crystal	symmetry	functional	permittivity at 633 nm (ε2)
Ti$_{5}$Ta$_{11}$C$_{8}$	P$\bar{3}$m1	ML-r²SCAN	21.4